Task: estimate the ML-DFT-r2SCAN result for cubic Rb3TaTeS3 [F-43m].
Answer: r2SCAN high-frequency relative permittivity 3.5

Task: estimate the ML-r2SCAN+rVV10 result for amorphous La73Mo27 oxide (remark: a learned potential made the glass).
Answer: Young's modulus (Y) 70 GPa

Q: What does ML-DFT-r2SCAN give for a (213)-oriented tetragonal Mg3Ga6SiAs4Se8 surface [I-4]?
A: The specific surface energy is 0.6 J m⁻².

Task: estimate the ML-r2SCAN+rVV10 result for a (20-1)-oriented monoclinic PdGeSeS2 surface [C2/m] (from the bulk band edges).
Answer: VBM depth below vacuum 5.9 eV

Q: What does ML-DFT-r2SCAN give for SrHfGe2O7 [C2]?
A: The estimated bandgap is 4.6 eV.

Task: estimate the ML-r2SCAN+rVV10 with HSE06 band edges result for Fm-3m ScS(100) on Cmcm BaCu4S3(021) (remark: this method failed a lab check).
Answer: φBn -0.1 eV

Task: estimate the ML-DFT-r2SCAN result for rhombohedral LiHoSe2 [R-3m].
Answer: electron effective mass 0.4 m_e

Q: What does ML-DFT-r2SCAN give for orthorhombic Li2PbMgO4 [Pmn21]?
A: The enthalpy of formation is -1.9 eV/atom.

Task: estimate the ML-DFT-r2SCAN result for the hafnium oxide/IrMo interface, with 7 O/nm² at the interface (remark: a learned potential made the glass).
Answer: unrelaxed Wad 2.8 J m⁻²

Task: estimate the ML-r2SCAN+rVV10 with HSE06 band edges result for Ni(111) on LiCl(110) (rock salt structure).
Answer: φBn 3.7 eV

Task: estimate the ML-r2SCAN+rVV10 result for scandium monotelluride (10-10) with a sodium(110) overlayer (remark: this method failed a lab check).
Answer: ideal work of separation (W_sep) 0.5 J m⁻²

Q: What does ML-r2SCAN+rVV10 give for a (010)-oriented monoclinic RhIn15Ga16Sb32 surface [C2]?
A: The work function φ is 4.6 eV.

Q: What does ML-r2SCANh give for Ba2LaSbO6 [Fm-3m] (remark: without LO-TO splitting)?
A: The highest Γ-point phonon frequency is 760 cm^-1.

Q: What does ML-DFT-r2SCAN give for orthorhombic Sc3ZrSi8 [Pmm2]?
A: The ρ(300 K) is 20 uOhm cm.

Task: estimate the ML-DFT-r2SCAN result for monoclinic Cu2ZrO5 [P21/c].
Answer: electron effective mass 2.2 m_e

Task: estimate the ML-r2SCAN with hybrid band edges result for amorphous Pr0.8Ti0.2O1.6 on 4H-SiC (remark: a learned potential made the glass; this method failed a lab check; 4f levels left out).
Answer: CBO (Pr0.8Ti0.2O1.6 relative to 4H-SiC) 0.1 eV